The following values are all machine-learning estimates of the named functional's results, rather than calculations or measurements. Some random noise has been added.

For a system consisting of the interface between Co(0001) and orthorhombic perovskite-type LaScO3(100) containing S at 0.57 monolayer coverage (remark: not checked against measurements), the ML-estimated r2SCAN relaxed adhesion energy (work per area to split the interface, minimized over which surface keeps the impurity) is 0.31 J/m².
For Sn(100)/ZrN(001) (rock salt structure) with 7.6 atoms/nm² of N between film and substrate (remark: this method has passed no lab check, and failed one on pairs that react), the relaxed work of separation (cost per unit area of detaching the film, with the impurity on the more favourable face) at the ML-estimated r2SCAN+rVV10 level of theory is 1.99 J/m².
At the ML-estimated r2SCAN+rVV10 level, the relaxed adhesion energy (work per area to split the interface, minimized over which surface keeps the impurity) for V(110) on V-ended 211 MAX-type V2AlC(0001) with H at an areal density of 12.2 nm^-2 trapped beneath the film (remark: this method has passed no lab check, and failed one on pairs that react) is 4.06 J/m2.
When Bi(0001) on β-gallia-type Ga2O3(100) with H at an areal density of 9.5 nm^-2 where the two meet (remark: this method failed a lab check: a work of adhesion's change between two substrates) is treated with ML-estimated r2SCAN+rVV10, the interfacial work of separation is 0.33 J/m2.
Q: What is the ML-estimated r2SCAN work of adhesion (energy per area to part the interface into relaxed surfaces, leaving the impurity where the energy is lower) for Mo(110) in contact with PtSi(111) (MnP structure) across an interface containing 9.0 atoms of S per square nanometre (remark: not checked against measurements)? A: about 0.5 J/m².
For Ni(001)/LiTaO3(11-20) (lithium niobate structure) with C at 3.7 atoms per nm² between film and substrate (remark: this method failed a lab check: a work of adhesion's change between two substrates), the ML-estimated r2SCAN+rVV10 relaxed adhesion energy (work per area to split the interface, minimized over which surface keeps the impurity) is about 1.1 J/m2.
Method: ML-estimated r2SCAN; property: work of separation after relaxation; structure: In(101) on C54-type TiSi2(010) with Mg impurities at 3.7e14 cm⁻² trapped beneath the film (remark: not checked against measurements); value: about 1.11 J/m².
Q: What is the ML-estimated r2SCAN relaxed work of separation for Ag(111) bonded to Mo-ended Mo3Si(001) (A15 structure) with 0.45 ML of H in between (remark: not checked against measurements)? A: 1.46 J/m2.
When Pd(111) on Al-ended γ-LiAlO2-type LiAlO2(101) with 1.3e15 N atoms per square centimetre between them (remark: this method failed a lab check: a work of adhesion's change between two substrates) is treated with ML-estimated r2SCAN+rVV10, the relaxed separation energy per unit area is 0.37 J/m².
The ML-estimated r2SCAN result for the work of separation (relaxed, with the impurity staying on whichever surface gives the lower energy) of Pd(001) on CdF2(111) (fluorite structure) with S at an areal density of 12.8 nm^-2 trapped beneath the film (remark: not checked against measurements) is 0.18 J/m².
The work of separation (relaxed, with the impurity staying on whichever surface gives the lower energy) for the Cu(111)/Ti-ended 211 MAX-type Ti2SC(0001) boundary decorated with N at an areal density of 8.1 nm^-2 (remark: not checked against measurements), according to ML-estimated r2SCAN, is 2.2 J/m2.
The ML-estimated r2SCAN work of separation (relaxed, with the impurity staying on whichever surface gives the lower energy) for Ru(0001) on Zr-ended aluminium diboride-type ZrB2(0001) with 0.62 ML of C trapped beneath the film (remark: not checked against measurements) is 5.1 J/m².
Checked the ML-estimated r2SCAN relaxed interfacial work of separation for an interface holding 9.2 atoms of S per square nanometre between CuZn(110) and CoSi(110) (FeSi structure) (remark: not checked against measurements) and got 1.0 J/m².
The entry for an interface holding 6.0 atoms/nm² of S between Cd(0001) and B-ended ScB2(11-21) (aluminium diboride structure) (remark: this method has passed no lab check, and failed one on pairs that react) records the ML-estimated r2SCAN+rVV10 relaxed separation energy per unit area as 0.76 J/m².
Result for Rh(001) on orthorhombic perovskite-type CaTiO3(100) with 2.5 atoms/nm² of C between them (remark: this method failed a lab check: a work of adhesion's change between two substrates), ML-estimated r2SCAN+rVV10 level, work of separation (relaxed separated slabs minus the joined interface, per unit area, with the impurity on its preferred side): about 1.25 J/m².
